| Compound | Symmetry | Theory | Remark | Result |
|---|---|---|---|---|
| Ia-3 Dy2O3(110) on Cm AlGa3N4(010) [wurtzite (11-20)] | - | ML-r²SCAN+rVV10 with HSE06 band edges | 4f levels left out | VBM of the film relative to the substrate -1.3 eV |
| GdIn3O6 | R-3 | ML-r²SCAN | - | predicted VBM–CBM gap 2.3 eV |
| Ga2HfO5 | P63/mmc | ML-r²SCAN | - | compression modulus 192 GPa |
| YInO3/LaAl0.5Sc0.5O3 on LaScO3(001) | - | an ML model of a dielectric-dependent hybrid + SOC | this method failed a lab check | CBM of the second layer relative to the first layer 1.3 eV |